A fitted model's guesses for materials that may not exist (not calculations):

Within ML-r2SCAN+rVV10, a neutral S monovacancy (V_S) in Ba3BAsS7 [Pnma, #62] (S-rich growth conditions) is found to have a formation energy of 0.69 eV.

A neutral O monovacancy (V_O) in LaTaO4 [Pbcn, #60] (O-rich growth conditions) was studied in ML-DFT-r2SCAN, where its formation energy equals 6.35 eV.

Within ML-DFT-r2SCAN, a neutral S vacancy in Li2ZnSiTe3S [Cm] (S-rich) is found to have a formation energy of 3.23 eV.

A neutral In monovacancy (V_In) in ZnIn2O4 [Fd-3m, #227] (In-rich growth conditions) was studied in ML-r2SCAN+U, where its formation energy equals 8.88 eV.

A neutral Hf monovacancy (V_Hf) in HfSn3 [P21/m, #11] (Hf-rich growth conditions) was studied in ML-r2SCAN+rVV10, where its formation energy equals 1.76 eV.

Within ML-DFT-r2SCAN, a neutral Al vacancy in LiMoOsAl [F-43m] (Al-rich) is found to have a formation energy of 4.29 eV.

A neutral Se monovacancy (V_Se) in Ga2Se3 [P21/m, #11] (Se-rich growth conditions) was studied in ML-r2SCAN+D4, where its formation energy equals 1.62 eV.

Within ML-DFT-r2SCAN, a neutral O monovacancy (V_O) in Pb4Ce2RuSbO12 [C2/m, #12] (O-rich growth conditions) is found to have a formation energy of 3.05 eV.

A neutral Al monovacancy (V_Al) in Pd2Al3 [P63/mmc, #194] (Al-rich growth conditions) was studied in ML-DFT-r2SCAN, where its formation energy equals 2.10 eV.

Within ML-DFT-r2SCAN, a neutral O monovacancy (V_O) in Cu2O [Cmcm, #63] (O-rich growth conditions) is found to have a formation energy of 2.43 eV.

A neutral Zn vacancy in Al8Zn12Co3Ir [P3m1] (Zn-rich) was studied in ML-DFT-r2SCAN, where its formation energy equals 0.00 eV.

A neutral O monovacancy (V_O) in FeAl7(BAs4O16)(AsO4)5 [C2, #5] (O-rich growth conditions) was studied in ML-r2SCAN+U, where its formation energy equals 2.69 eV.

Within ML-DFT-r2SCAN, a neutral P vacancy in Ca6Zn23P [Fm-3m] (P-rich) is found to have a formation energy of 3.11 eV.

A neutral Ir monovacancy (V_Ir) in Hf2NiIr [P21/m, #11] (Ir-rich growth conditions) was studied in ML-DFT-r2SCAN, where its formation energy equals 3.29 eV.

A neutral Te monovacancy (V_Te) in GeTeS [P21/c, #14] (Te-rich growth conditions) was studied in ML-r2SCAN+rVV10, where its formation energy equals 1.06 eV.

A neutral Bi monovacancy (V_Bi) in BaSr3Bi4O12 [P1, #1] (Bi-rich growth conditions) was studied in ML-DFT-r2SCAN, where its formation energy equals 3.34 eV.

Within ML-r2SCAN+rVV10, a neutral H vacancy in Ra2ZnH6S6 [P-3m1] (H-rich) is found to have a formation energy of 1.29 eV.

Within ML-DFT-r2SCAN, a neutral Cu monovacancy (V_Cu) in La2Cu2Al [C2/c, #15] (Cu-rich growth conditions) is found to have a formation energy of 0.75 eV.

Within ML-DFT-r2SCAN, a neutral Sc monovacancy (V_Sc) in Sc49Ga8Ni16Pt7 [Pmmn, #59] (Sc-rich growth conditions) is found to have a formation energy of 0.85 eV.

A neutral Co monovacancy (V_Co) in Zn6CoIn2 [P-62m, #189] (Co-rich growth conditions) was studied in ML-DFT-r2SCAN, where its formation energy equals 0.11 eV.

A neutral S monovacancy (V_S) in SiAgTeS [P-421m, #113] (S-rich growth conditions) was studied in ML-r2SCAN+D4, where its formation energy equals 2.27 eV.

Within ML-r2SCAN+rVV10, a neutral Zr monovacancy (V_Zr) in MgZrO3 [Pnma, #62] (Zr-rich growth conditions) is found to have a formation energy of 15.85 eV.

A neutral Ge monovacancy (V_Ge) in Ba5Sc2Ge4O3 [R32, #155] (Ge-rich growth conditions) was studied in ML-DFT-r2SCAN, where its formation energy equals 2.17 eV.

A neutral O vacancy in SrLa2GeO5 [C2/c] (O-rich) was studied in ML-DFT-r2SCAN, where its formation energy equals 5.23 eV.